# Neural-network predictions for possibly hypothetical materials (not calculations)

formula  space group  functional  room-temperature resistivity [μΩ cm]
hexagonal WB₂  P6₃/mmc  ML-r2SCAN meta-GGA  12.2
CoPdAs  P4/nmm  ML-r2SCAN meta-GGA  20.9
cubic Co₂Ni₄Mo₁₂C₃  Fd3̄m  ML-r2SCAN meta-GGA  95
triclinic La₆CoPtIn₂  P1̄  ML-r2SCAN meta-GGA  176
cubic Zr₆Pd₇Ga₁₆  Fm3̄m  ML-r2SCAN meta-GGA  67
tetragonal SrLa₇Fe₄Au₄C₄  P4/mmm  ML-r2SCAN meta-GGA  78
monoclinic ZnGa₃Co₃Ir₉  C2/c  ML-DFT (PBEsol)  46
tetragonal Pd₂Ni₂Pb  P4/mbm  ML-r2SCAN meta-GGA  21.9
tetragonal Ti₅Zn₂Au₂  P4/nmm  ML-DFT (PBEsol)  44.9
TiCuC  P63/mmc  ML-r2SCAN meta-GGA  24.1
trigonal Nb₂MoO₆  P3̄1m  ML-r2SCAN meta-GGA  64
monoclinic Y₄Co₃Cu₆Ni₁₀Mo₂  Pm  ML-r2SCAN meta-GGA  58